Estimates for ideal, clean interfaces

Fm-3m HfO2(111) on Fm-3m Cs2PbCl6(111) was studied in ML-estimated r²SCAN+rVV10, where its work per unit area to separate the interface into two free surfaces equals 0.44 J/m².